Surrogate-model predictions for materials that may not exist.

Formula & Symmetry & Functional & Electrical resistivity at 300 K [μΩ cm] \\
\hline
Sr3Y2P4 & C2/m & ML-r2SCAN meta-GGA & 90 \\
Sr3Mn7Tl4 & Immm & ML-r2SCAN meta-GGA & 114 \\
Ti3ZnN & Cmcm & ML-r2SCAN meta-GGA & 45.2 \\
TiSi3 & Amm2 & ML-r2SCAN meta-GGA & 19.2 \\
LiInGe & F$\bar{4}$3m & ML-PBEsol + SOC & 49 \\
SrPt$_{3}$In$_{2}$ & P6/mmm & ML-r2SCAN meta-GGA & 13.3 \\
ScAlNi$_{4}$B$_{4}$Ir$_{4}$ & I4mm & ML-r2SCAN meta-GGA & 31.8 \\
AcAu$_{2}$ & P6/mmm & ML-PBEsol + SOC & 24.2 \\
Y$_{3}$Al$_{16}$Pt$_{2}$O$_{8}$ & Fmmm & ML-r2SCAN meta-GGA & 35.1 \\
Ca2Cd17 & R-3m & ML-r2SCAN meta-GGA & 19.6 \\
CaNbB$_{4}$ & P6/mmm & ML-r2SCAN meta-GGA & 14.8 \\
Li$_{12}$Y$_{2}$SnBi$_{10}$ & R$\bar{3}$m & ML-r2SCAN meta-GGA & 44.3 \\